Estimated by a model fitted to DFT

[surrogate hybrid DFT (HSE06)] wurtzite beryllium monoxide, complex of zirconium replacing beryllium and boron replacing beryllium (Zr(Be)–B(Be)) (remark: shallow levels aren't counted): transition level above valence band (-1/-3) = 7.98 eV